beryllium/6H-SiC(000-1) Schottky contact by ML-r2SCAN meta-GGA => interfacial energy γ 2.1 J/m2
CaAu5/aluminum nitride (10-10) Schottky contact by ML-r2SCAN meta-GGA => interfacial energy γ 1.2 J/m2
Hf2Au on F-terminated diamond(111) by ML-r2SCAN meta-GGA => interfacial energy γ -4.2 J/m2
Y3Au2/O-terminated diamond(110) Schottky contact by ML-r2SCAN meta-GGA => interfacial energy γ -3.9 J/m2
TiSb2 on AlGaN2(0001) by ML-r2SCAN meta-GGA => interfacial energy γ 0.7 J/m2
hafnium carbide/silicon(111) Schottky contact, with interfacial Cl by ML-r2SCAN meta-GGA => interfacial energy γ 0.7 J/m2
ruthenium diboride/F-terminated diamond(001) Schottky contact by ML-r2SCAN meta-GGA => interfacial energy γ -2.0 J/m2
tantalum hemicarbide/aluminum antimonide (001) Schottky contact by ML-r2SCAN meta-GGA => interfacial energy γ 1.5 J/m2
Mo3Os/Cd2SeTe(001) Schottky contact by ML-r2SCAN meta-GGA => interfacial energy γ 1.4 J/m2
pentamagnesium digallide/germanium(110) Schottky contact by ML-r2SCAN meta-GGA => interfacial energy γ 0.5 J/m2
Pt2Ga3 on CdZnTe2(001) by ML-r2SCAN meta-GGA => interfacial energy γ 0.7 J/m2
iridium ditelluride/AlGaN2(0001) Schottky contact by ML-r2SCAN meta-GGA => interfacial energy γ 1.4 J/m2
LaRu2 on diamond(110) by ML-r2SCAN meta-GGA => interfacial energy γ 3.4 J/m2
Pt5Ga3/c-BN(110) Schottky contact by ML-r2SCAN meta-GGA => interfacial energy γ 3.6 J/m2
PtSn/gallium antimonide (001) Schottky contact by ML-r2SCAN meta-GGA => interfacial energy γ 0.5 J/m2
zirconium/cadmium selenide (0001) Schottky contact by ML-r2SCAN meta-GGA => interfacial energy γ -1.1 J/m2